a (010)-oriented orthorhombic magnesium germanium nitride surface (Pna2<sub>1</sub>) was studied in ML-RPBE, where its N adsorption energy (RPBE) equals 1.86 eV. monoclinic Na<sub>3</sub>OsO<sub>6</sub>H<sub>2</sub> (P2<sub>1</sub>/m) was studied in ML-r2SCAN, where its bulk modulus B<sub>0</sub> equals 41.5 GPa. Within ML-r2SCAN, tetragonal HfY<sub>4</sub>As<sub>5</sub> (I4/m) is found to have a shear elastic modulus of 63 GPa. Within ML-r2SCAN, amorphous SiO2/HfO2 with an oxide layer of 50% Po and 50% Lu (remark: a learned potential made the glass; this method failed a lab check; the HfO2 is largely crystalline) is found to have a ΔV<sub>th</sub> of -0.707 V. Within ML-r2SCAN, tetragonal Ni<sub>4</sub>Gd<sub>3</sub>B<sub>4</sub>C<sub>3</sub> (I4/mmm) is found to have a room-temperature resistivity of 33.1 μΩ·cm. amorphous Y59Sc22Ge11Hf8 oxide was studied in ML-r²SCAN+rVV10 (remark: a learned potential made the glass), where its material density equals 5.25 g/cm3. Within ML-r2SCAN, orthorhombic PtWHf (Cmcm) is found to have a free-carrier plasma frequency of 4.43 eV. Within ML-r2SCAN, cubic AlPt<sub>4</sub>Sb<sub>12</sub> (Im-3) is found to have a bulk modulus B<sub>0</sub> of 91 GPa. Within an ML model of a learned potential, non-crystalline Y-Si-Mg-Ti-O (cation ratio Y:Si:Mg:Ti = 45:32:17:6) is found to have a mass density ρ<sub>m</sub> of 3.97 g/cm3. Within ML-HSE06 + spin-orbit coupling, a Co<sub>0.875</sub>Si<sub>0.125</sub>/Ge<sub>0.3125</sub>Si<sub>0.6875</sub> heterostructure grown on Si(001) (remark: this method failed a lab check) is found to have a conduction band step from Si<sub>0.125</sub>Co<sub>0.875</sub> to Si<sub>0.6875</sub>Ge<sub>0.3125</sub> of -0.20 eV. Within ML-r²SCAN+rVV10, triclinic VN<sub>3</sub>S<sub>2</sub>Cl<sub>2</sub> (P-1) is found to have a bulk modulus B<sub>0</sub> of 17.4 GPa. Within ML-r²SCAN+rVV10, amorphous Al81Ta13La6 oxide (remark: a learned potential made the glass) is found to have an elastic modulus of 141 GPa.